Approximate values from a learned model for known or invented materials (not calculations).

Crystal, Space group, System, Theory, Remark, Result
O₄SeTi, Ima2, -, ML-DFT-r2SCAN, -, effective mass of a hole (m*h) 1.99 mₑ
Al₃CoNb₂, P6₃/mmc, -, ML-DFT-r2SCAN, -, B0 167 GPa
Co₃KO₁₂Ru₄, P1̄, "V(Co) (q = 0) center, Co-rich", ML-DFT-r2SCAN, -, energy of formation 2.30 eV
"KNb₀.₅Ta₀.₅O₃/BaTiO₃ heterojunction, (001) orientation, at the in-plane lattice constant of LaScO₃", -, -, an ML model of a dielectric-dependent hybrid with spin–orbit coupling, this method failed a lab check, barrier height for electrons going from KTa₀.₅Nb₀.₅O₃ to BaTiO₃ 0.12 eV
B₂O₃-Ga₂O₃-ZrO₂ glass (molar ratio 52.3:27.9:19.8), -, -, ML-r²SCAN+rVV10, a learned potential made the glass, per-atom formation energy -2.48 eV/atom
(111̄) Ba₄Ir surface, P2/m, -, ML-DFT-r2SCAN, -, adsorption energy of H₂O calculated with the r²SCAN functional -0.69 eV
Al3Cd on amorphous SiO2, -, -, ML-DFT-r2SCAN, a learned potential made the glass; this method failed a lab check, effective work function (EWF) 3.82 eV
"In₀.₃₁₂₅Al₀.₂₅Ga₀.₄₃₇₅P/In₀.₄₃₇₅Al₀.₅₆₂₅As₀.₆₂₅P₀.₃₇₅ heterojunction, (001) orientation, at the in-plane lattice constant of GaAs", -, -, ML-HSE06 with spin–orbit coupling, this method failed a lab check, barrier height for holes going from In₀.₃₁₂₅Al₀.₂₅Ga₀.₄₃₇₅P to In₀.₄₃₇₅Al₀.₅₆₂₅As₀.₆₂₅P₀.₃₇₅ -0.20 eV
FeMoO₈S₂, C2/m, -, ML-r²SCAN+U and HSE06, -, electronic dielectric constant 3.03
Co₂FeGa(110) on ZnTe(100), -, -, ML-r²SCAN+rVV10 with HSE06 band edges, this method failed a lab check, electron barrier height 1.55 eV
ordered Mn₃In₀.₅Al₀.₅, Pmn2₁, -, ML-DFT-r2SCAN, -, elastic shear modulus 48.6 GPa
Mg₃S₄Zr, P6₃/mmc, -, ML-DFT-r2SCAN, -, estimated band gap 0.61 eV
GdTeO4Br, C2/m, -, ML-DFT-HSE06, -, estimated band gap 3.06 eV
double perovskite Ca₂CrO₆Re, -, -, ML-r²SCAN+U, -, ωp 0.80 eV
Cu(110)/PdS₂ monolayer, -, -, ML-r²SCAN+rVV10, -, ideal work of separation (unrelaxed) 1.32 J/m^2
amorphous Hf51Pt29La20 oxide, -, -, ML-r²SCAN+rVV10, a learned potential made the glass, density 8.42 g cm⁻³
PbGa2Te4, I422, -, ML-DFT-HSE06, -, estimated band gap 1.11 eV
Ti(0001) coating on Y₂Si₂O₇(110), -, -, ML-r²SCAN+rVV10, this method failed a lab check, reversible work per unit area to separate the interface into two free surfaces 1.85 J/m^2
OSSi, Pnma, -, "ML-r²SCAN, with HSE06's ε∞", -, εs 4.72
GdHfO₆Sb, P312, -, ML-DFT-r2SCAN, -, effective mass of a hole (m*h) 4.0 mₑ
BaCO₃, Pnma, Cl(O) center, ML-r²SCAN with HSE06 band edges, further charges may be stable, trap level Et − Ev (+1/0) 3.24 eV
Pt(100) on YAlO₃(100), -, -, ML-r²SCAN+rVV10 with HSE06 band edges, this method failed a lab check, electron barrier height 3.93 eV
CaFeGaO₅Pb, P2₁2₁2₁, -, ML-r²SCAN+U, -, B0 112 GPa
Br₂C₈F₁₂O₄, P2₁/c, -, ML-r²SCAN+rVV10, -, estimated band gap 3.48 eV